* SiMoF6 in R-3, no. 148: ML-r²SCAN+U and HSE06 normal-incidence reflectivity from ε∞ 0.039
* AuNi2FeGa4 in R-3m: ML-r²SCAN localized surface plasmon resonance quality factor −ε1/ε2 at 633 nm 0.1
* Ag2SrSe2 in I41/amd, no. 141: ML-r²SCAN+rVV10 shifted to the HSE06 gap photovoltaic efficiency limit of a 0.5 μm film from direct optical transitions 7 %
* AlCu2EuBa2O7 in Ima2, no. 46: ML-r²SCAN shifted to the HSE06 gap direct absorption onset at α = 1 μm⁻¹ 2.7 eV